Estimated by a model fitted to DFT

The (B_{Si}–Na_{Si}) defect complex in low quartz (SiO₂) was studied in estimated HSE06, where its binding energy (positive if they attract) (B_Si(-1) + Na_Si(0) → B_Si–Na_Si(-1)) equals 2.14 eV. Within ML-predicted HSE06, Re on Ga's site next to interstitial Be in wurtzite GaN (P63mc) is found to have a binding energy (positive if they attract) (Re_Ga(-1) + Be_i(+2) + e⁻ → Re_Ga–Be_i(0)) of 1.98 eV. K on Al's site next to Mn on Al's site in wurtzite AlN (P63mc) was studied in ML-estimated HSE06 (remark: shallow levels aren't counted), where its transition level above valence band (-2/-3) equals 3.79 eV. The (Fe_{Zn}–V_{Zn}) defect complex in B4 ZnO was studied in ML-estimated HSE06 (remark: shallow levels aren't counted), where its transition level below conduction band (+1/0) equals 2.18 eV. Within ML-HSE06, the (Mn_{Ti}–Fᵢ) defect complex in antiferrodistortive SrTiO₃ (remark: shallow levels aren't counted) is found to have a transition level above valence band (0/-1) of 0.94 eV. Si migration by the interstitial mechanism in HfO2 (P21/c) (monoclinic, charge -2) was studied in surrogate r2SCAN, where its migration barrier equals 1.93 eV. Interstitial Ni next to interstitial vanadium (V, which isn't a vacancy) in zinc-blende InP (F-43m) was studied in ML-estimated HSE06 (remark: shallow levels aren't counted), where its transition level above valence band (+1/0) equals 1.19 eV. Li on Zr's site next to interstitial vanadium (V, which isn't a vacancy) in monoclinic ZrO2 (P21/c) was studied in estimated HSE06 (remark: shallow levels aren't counted), where its transition level above valence band (+3/+2) equals 0.23 eV. Within estimated HSE06, the (C_{N}–K_{Si}) defect complex in Si₂N₂O (No. 36) (remark: shallow levels aren't counted) is found to have a transition level above valence band (+2/+1) of 0.8 eV. Wᵢ diffusion in θ-Al₂O₃ (No. 12) (6+ charge state) was studied in estimated r2SCAN, where its migration barrier equals 2.7 eV. Within surrogate HSE06, Ca on In's site next to F on O's site in bixbyite In2O3 (Ia-3) is found to have a binding energy (positive if they attract) (Ca_In(-1) + F_O(+1) → Ca_In–F_O(0)) of 0.73 eV. The (Al_{Ga}–Ga_{As}) defect complex in zinc-blende GaAs was studied in estimated HSE06, where its binding energy (positive if they attract) (Fermi level at mid-gap) equals 0.1 eV.